Learned estimates of DFT results for possibly hypothetical materials (not calculations).

As2Ge6S21Sb4 (P-3m1); ML-r2SCAN+rVV10 and r2SCAN; effective mass of the hole polaron: 2.46 m_e
Ba3Cl2O5Sc2 (I4/mmm); ML-r²SCAN; effective mass of conduction electrons within the a–b plane: 0.60 m_e
Ag12HfO16PoS2 (P-3m1), T = 300 K; ML-r²SCAN; κL,c: 0.94 W/(m·K)
WMoS4 (P-6m2), Nb on W's site, in the growth that favours it most; ML-r2SCAN+rVV10 with HSE06 band edges (remark: further charges may be stable); energy of formation for net charge -1 with the electron chemical potential at the VBM: 0.29 eV
BaSc2Te4 (Pnma), Ba vacancy, in the growth that favours it most; ML-r2SCAN with HSE06 band edges (remark: further charges may be stable); energy of formation for net charge +2 with the electron chemical potential at the VBM: 1.71 eV
CCr3Sn (P-4m2); ML-r²SCAN; largest on-site spin moment (sphere-integrated): 2.63 Bohr magnetons
CdO3Se (R-3); ML-r2SCAN shifted to the HSE06 gap; predicted blueshift of the absorption onset from the bandgap: 0.279 eV
Hg3Se2S (P3m1); ML-r2SCAN+rVV10 and r2SCAN; effective e33 along the optimum direction: 0.45 C/m²